Estimates for ideal, clean interfaces

formula & theory & remark & work of separation [J/m²] \\
\hline
Pm-3m YPd3(100) on Fm-3m BaS(100) & ML-predicted r²SCAN+rVV10 & this method failed a lab check: work of separation & 1.21 \\
I41md NbAs(001) on Fm-3m SrCl2(111) & ML-predicted r²SCAN+rVV10 & this method failed a lab check: work of separation & 0.71 \\